# Estimates from a network trained on simulations for possibly hypothetical materials

amorphous Zr44Y40Sn16 oxide by ML-r2SCAN+rVV10 (remark: a learned potential made the glass) -> energy of formation -3.4 eV atom⁻¹